Estimates for ideal, clean interfaces

compound; method; remark; work of separation [J/m²]
MgAg(110) on top of titanium monosilicide (210); ML-predicted r2SCAN+rVV10; -; 1.97
TiTc(111) on top of hexagonal zinc sulfide (0001)A [4H polytype]; ML-predicted r2SCAN+rVV10; this method failed a lab check: work of separation; 2.38
Fm-3m NbN(100) on Pm-3m ThRh3(100); ML-predicted r2SCAN+rVV10; -; 3.72
Pm-3m FeCo(110) on F-43m NbRuSb(100); ML-predicted r2SCAN+rVV10; this method failed a lab check: work of separation; 3.07
strontium(0001) on top of ruthenium(0001); ML-predicted r2SCAN+rVV10; -; 2.52
Fm-3m PbTe(100) on Pmn21 Te2SO7(010); ML-predicted r2SCAN+rVV10; -; 0.16
cerium(111)/tetragonal zirconia-type zirconia(001) interface; ML-predicted r2SCAN+rVV10; this method failed a lab check: a work of adhesion's change between two substrates; 1.96
hafnium oxide (010) [Pbca] on top of disilicon dinitride oxide (110); ML-predicted r2SCAN+rVV10; -; 3.04
Pt3Si(110) on top of cubic zirconia(111); ML-predicted r2SCAN+rVV10; this method failed a lab check: work of separation; 1.17
zirconium(10-11) on top of calcium zirconate (001); ML-predicted r2SCAN+rVV10; this method failed a lab check: work of separation; 2.16
P-6m2 TaN(10-11) on Fm-3m PbS(100); ML-predicted r2SCAN+rVV10; this method failed a lab check: work of separation; 2.81
Ti2Se(100) on top of platinum(II) sulfide (101); ML-predicted r2SCAN+rVV10; this method failed a lab check: work of separation; 3.07
zirconium(10-11) on top of cesium germanium iodide (11-20); ML-predicted r2SCAN+rVV10; this method failed a lab check: work of separation; 2.06
ruthenium ditelluride (100) on top of potassium chloride (110); ML-predicted r2SCAN+rVV10; -; 0.23
TiP2S6(110) on top of magnesium cyanamide (01-12); ML-predicted r2SCAN+rVV10; -; 0.3
Fm-3m Rh(111) on P-421m BaS3(100); ML-predicted r2SCAN+rVV10; this method failed a lab check: work of separation; 2.36
copper indium sulfide (110) on top of calcium zirconate (100); ML-predicted r2SCAN+rVV10; -; 1.12
tantalum hemicarbide (0001) on top of aluminum nitride (0001)B; ML-predicted r2SCAN+rVV10; this method failed a lab check: work of separation; 4.35
thulium(10-10) on top of V6Si5(011); ML-predicted r2SCAN+rVV10; -; 3.19
zirconium disilicide (021) on top of dysprosium(10-11); ML-predicted r2SCAN+rVV10; -; 2.87
SrPd5(0001) on top of magnesium hydride (101); ML-predicted r2SCAN+rVV10; this method failed a lab check: work of separation; 2.82
technetium(0001) on top of Gd3GaO6(110); ML-predicted r2SCAN+rVV10; this method failed a lab check: work of separation; 1.59
thallium(0001)/SrVO3(110) interface; ML-predicted r2SCAN+rVV10; this method has passed no lab check, and failed one on pairs that react; 0.53
chromia(0001) on top of BaAgSb(0001); ML-predicted r2SCAN+rVV10; -; 1.64
YNi2(111) on top of ruthenium diselenide (100); ML-predicted r2SCAN+rVV10; this method failed a lab check: work of separation; 2.73
Sc(0001) on MoO2(100) (tugarinovite structure); ML-predicted r2SCAN+rVV10; this method has passed no lab check, and failed one on pairs that react; 3.81
copper(111)/Sc-terminated scandium diboride (11−21) interface; ML-predicted r2SCAN+rVV10; this method has passed no lab check, and failed one on pairs that react; 2.43
cesium hexafluorogermanate (111) on top of Ba4Ta2O9(0001); ML-predicted r2SCAN+rVV10; -; 0.39
MgAu(100) on top of CaZn2As2(10-11); ML-predicted r2SCAN+rVV10; this method failed a lab check: work of separation; 1.11
potassium(110)/B-terminated hafnium diboride (0001) interface; ML-predicted r2SCAN+rVV10; this method has passed no lab check, and failed one on pairs that react; 1.91
tantalum triselenide (001) on top of thorium dioxide (111); ML-predicted r2SCAN+rVV10; this method failed a lab check: work of separation; 0.54
tungsten diphosphide (010) on top of barium orthoplumbate (112); ML-predicted r2SCAN+rVV10; this method failed a lab check: work of separation; 1.46